Estimates for ideal, clean interfaces

{"compound": "I4/mmm Gd2BiO2(001) on R-3m LaCuO2(01-12)", "method": "estimated r²SCAN+rVV10", "remark": "this method failed a lab check: work of separation", "work of separation W_sep [J m-2]": 1.6}